Estimates, from a fitted model

ML-estimated enthalpy of formation [eV per atom]
YIn2 = -0.56
CoH2SeO5 = -1.05
YZn11 = -0.24
NH4FO4 = -0.55
Al6S14Sr5 = -1.86
Co1.25Pb0.03Ge0.97 = -0.19
Cr2V2O7 = -2.42
BaLiBi3SbAs3 = -0.41
Mo3O8 = -1.94
Pt2CuAg = -0.07
NaBrF4 = -1.63
CoCu (Fm-3m) = 0.07
As8Ba5Mn2Nb2 = -0.98
SbH5 = 0.27
La3Si4 = -0.77
YRhO3 (Pnma) = -2.50